# Approximate values from a learned model for real and hypothetical materials (not simulated directly)

[ML-r2SCAN+rVV10] amorphous Ti71Si11Fe9In9 oxide (remark: a learned potential made the glass): formation energy E_f = -3.07 eV atom⁻¹
[ML-r2SCAN+rVV10 with HSE06 band edges] film of cubic Ti3AlC(100) on cubic ZnSe2(100) (remark: this method failed a lab check): electron Schottky barrier = 0.97 eV
[ML-r2SCAN+rVV10] NiSnF6 (C2/m), at 300 K: isotopically pure lattice thermal conductivity = 5.6 W/m-K
[ML-r2SCAN] diamond(111)/TaPd3 interface: interfacial energy γ = 3.82 J m⁻²
[ML-G0W0 with spin-orbit coupling] magnesium iridium thallium hydride (MgIrTlH6) (No. 149): estimated energy gap = 2.93 eV
[ML-r2SCAN+rVV10] ClGaTe (No. 62), (010)-oriented surface: VBM depth below vacuum = 6.79 eV
[an ML model of a learned potential] amorphous LaTeSrOx (La:Te:Sr = 58:37:5): density = 5.42 g cm⁻³
[ML-r2SCAN] intermetallic HfAgTm (No. 8): Drude plasma frequency = 2.93 eV
[ML-r2SCAN with hybrid band edges] a-Ge0.7Hf0.3O2/InAs insulator-semiconductor interface (remark: a learned potential made the glass; this method failed a lab check): conduction band discontinuity (barrier for electrons) = 2.63 eV
[ML-HSE06] lithium barium chromium fluoride (LiBaCrF6) (No. 14): high-frequency dielectric constant = 2.27
[ML-r2SCAN+rVV10] two-layer AuAgBr4 slab (remark: this method failed a lab check): ideal work of separation = 0.246 J m⁻²
[ML-HSE06] Ba2Se2SiTe2 (No. 11), (001)-oriented surface, from the bulk band edges: VBM depth below vacuum = 4.07 eV
[ML-r2SCAN+rVV10] AlCr2HgB3O10 (P21): estimated energy gap = 2.05 eV
[ML-r2SCAN+rVV10] amorphous SiBTiOx (Si:B:Ti = 52:37:11) (remark: a learned potential made the glass): modulus of elasticity = 46.2 GPa
[ML-r2SCAN] nickel gallium sulfide (NiGa2S4) (No. 74), (110)-oriented surface, from the bulk band edges: VBM depth below vacuum = 5.61 eV
[ML-r2SCAN+rVV10 with HSE06 band edges] ordered MoSe0.5S1.5 (No. 156), F substitutional on S (FS), defect formation energy minimized over growth conditions (remark: further charges may be stable): formation energy (EF = Eg/2) = 1.37 eV